Estimates, from a fitted model

Table. ML-estimated indentation hardness [GPa].
La<sub>2</sub>BIr<sub>2</sub>Pd<sub>4</sub> | 5.3
PtLa<sub>3</sub> | 1.76
Ba2.814Ti1.08Nb0.9Cr1.206 | 1.50
La<sub>5</sub>O<sub>3</sub> | 3.61
PFe<sub>2</sub>C | 10.5
CuTe0.9S0.1 | 1.24
PdCoTiIn | 5.7
Ti0.3Mn0.7O | 6.7
Sr<sub>9</sub>Nd<sub>2</sub>O<sub>12</sub> | 5.6
Hf<sub>4.7</sub>Zr<sub>0.3</sub>Te<sub>4</sub> | 3.55
Sb2CSe | 2.09
KCdP | 2.10
ScMg<sub>3.6</sub>B<sub>8.4</sub> | 18.3
ErCoB<sub>4</sub> | 19.0
TaGe<sub>3</sub> | 7.0
ErTi<sub>6</sub> (Pm-3m, #221) | 2.01
Bi<sub>2</sub>Ru | 2.43
HfPdIn | 5.2
Y<sub>3</sub>Fe<sub>5</sub>S<sub>12</sub> | 2.81
Ti<sub>4</sub>C<sub>3</sub> | 15.6
Si<sub>5</sub>Pt<sub>3</sub>O<sub>16</sub> | 14.4
Co1.3Cr0.7FeGe | 6.6
Se<sub>3</sub>H<sub>5</sub> (P-1, #2) | 0.73
SnC (tin carbide) | 13.2